Crystal; Symmetry; Case; Functional; Remark; Result
CaZnGe2O6; C2/c, no. 15; -; ML-HSE06; -; enthalpy of formation -2.0 eV/atom
sodium chloride (100) [Fm-3m] with a copper gallium sulfide (110) [I-42d] overlayer; -; -; ML-r²SCAN+rVV10; this method failed a lab check; work of separation 0.3 J m-2
Sr3Ni6Sb4As2; Immm, no. 71; v_{As} (q = 0) defect, As-rich; ML-r²SCAN; -; ΔE_f 2.1 eV
non-crystalline Si23.9Ga6Al5.3O64.8; -; -; ML-r²SCAN; a learned potential made the glass; total dielectric constant (electronic + ionic) 4.9
amorphous Hf55Sr24Zr21 oxide; -; -; ML-r²SCAN; a learned potential made the glass; total dielectric constant (electronic + ionic) 18
(01-1) Cu9O2(AsO4)4(OH)2 surface; P-1, no. 2; from the bulk band edges; ML-HSE06; -; ionization energy 7.9 eV
Bi24O33(AsO4)2; P222; -; ML-r²SCAN; without LO-TO splitting; ω_max(Γ) 782 cm-1
non-crystalline GeSbTeSe (atomic ratio Ge:Sb:Te:Se = 13:21:4:62); -; -; ML-r²SCAN with HSE06's shift; "a learned potential made the glass; this method failed a lab check"; predicted Tauc-plot optical bandgap 1.5 eV
HfO2; Pca21, no. 29; Nb_{Hf} defect; ML-PBE0; further charges may be stable; (0/+) donor level above the valence band 3.8 eV
K2CdHfTe4; I-42m; (211) surface; ML-r²SCAN; -; surface formation energy 0.3 J m-2
non-crystalline Te19.9Sn8.6Ga5.8O65.7; -; -; ML-r²SCAN; a learned potential made the glass; total dielectric constant (electronic + ionic) 16
titanium disilicide (021) [Cmcm]/cadmium sulfide (110) [F-43m] stack; -; -; ML-r²SCAN+rVV10 with HSE06 band edges; this method failed a lab check; Schottky barrier height for electrons 0.0 eV
a-HfO2–crystalline Pt3Au interface; -; -; ML-r²SCAN; "a learned potential made the glass; this method failed a lab check"; effective gate work function φ_m,eff 5.3 eV
junction between β-(In0.125Ga0.875)2O3 and β-AlIn0.25Ga0.75O3 grown on β-Ga2O3(−201); -; -; an ML model of a dielectric-dependent hybrid with spin–orbit coupling; this method failed a lab check; hole barrier from β-In0.25Ga1.75O3 into β-AlIn0.25Ga0.75O3 0.2 eV
amorphous Zr63Mo37 oxide; -; -; ML-r²SCAN; a learned potential made the glass; total dielectric constant (electronic + ionic) 19
lanthanum(111) bonded to yttrium fluoride (111) (β-YF3 structure); -; -; ML-r²SCAN+rVV10 with HSE06 band edges; -; Schottky barrier height for electrons 2.7 eV
(10-1) RbScMo2O8 surface; P21, no. 4; from the bulk band edges; ML-HSE06; -; ionization energy 9.1 eV
Ra3Be4ZnW8N16; R3m; -; ML-HSE06; -; predicted band gap 0.9 eV
silica(01-11) [P3221]/gold(III) oxide (010) [Fdd2]; -; -; ML-r²SCAN+rVV10 with HSE06 band edges; -; hole barrier from SiO2 into Au2O3 -1.3 eV
Ga7Sb(PuF4)8; I-42m, no. 121; -; ML-GW (G0W0 from r²SCAN); -; predicted band gap 2.0 eV
(010) YPS4 surface; P-1, no. 2; -; ML-r²SCAN+rVV10; -; ionization energy 6.8 eV
In in Ni at 600 K; -; -; ML-r²SCAN; -; ΔG_seg (bulk → GB) -0.7 eV
copper(111) bonded to lanthanum oxychloride (001) (matlockite structure); -; -; ML-r²SCAN+rVV10 with HSE06 band edges; -; Schottky barrier height for electrons 1.8 eV
Er3InP; Pm-3m, no. 221; -; ML-r²SCAN; -; resistivity ρ at 300 K 34 μΩ cm